According to ML-DFT-r2SCAN, ScTa2S6 (C2/m) has a formation energy from the elements of -1.39 eV per atom. At the ML-DFT-r2SCAN level, NaPdPtO4 (Imma) shows a formation energy from the elements of -0.90 eV per atom.